Estimated by a model fitted to DFT

We ran ML-estimated HSE06 on the Bi_Si–Au_Si complex in 4H-SiC (P6_3mc, no. 186) and found that its E_b (Fermi energy at mid-gap, positive if bound) is 0.71 eV.

When the Na_i–Sc_Hf complex in monoclinic HfO2 (P2_1/c, no. 14) is calculated with ML-HSE06, the E_b (Fermi level at the host's own trapped hole's level, positive if bound) is 0.14 eV.

We ran estimated HSE06 on the Li_i–Cd_Al complex in corundum (Al2O3) (remark: shallow levels aren't counted) and found that its E(0/2-) - E_VBM is 7.76 eV.

When S on C's site next to interstitial N in C (Fd-3m) is calculated with ML-predicted HSE06 (remark: shallow levels aren't counted), the acceptor ionization energy (0/-) is 4.62 eV.

When the Cr_i–As_Hf complex in ordered Hf0.5Zr0.5O2 (Pc, no. 7) (an ordered alloy) is calculated with surrogate HSE06 (remark: shallow levels aren't counted), the E(4+/3+) - E_VBM is 1.83 eV.

When the Re_Zr–Al_Zr complex in monoclinic ZrO2 (P2_1/c, no. 14) is calculated with ML-HSE06, the E_b (neutral pair from neutral constituents, positive if bound) is 3.12 eV.

We ran surrogate HSE06 on the Te_N–Te_N complex in alpha-GaN and found that its E_b (Te_N (q = +1) + Te_N (q = +2) -> (Te_N–Te_N) (q = +3), positive if bound) is -0.45 eV.

When interstitial C next to interstitial Cr in diamond cubic Si (Fd-3m) is calculated with ML-predicted HSE06, the E_b (Fermi energy at the valence band edge, positive if bound) is 0.99 eV.

When the Fe–vacancy pair moving on the Ga sublattice in zinc-blende GaAs (F-43m, no. 216) (q = -5) is calculated with ML-estimated HSE06, the migration barrier is 1.96 eV.

When the Cl_i–V_Al complex in wurtzite AlN (P6_3mc, no. 186) is calculated with estimated HSE06, the E_b (neutral pair from neutral constituents, positive if bound) is 4.96 eV.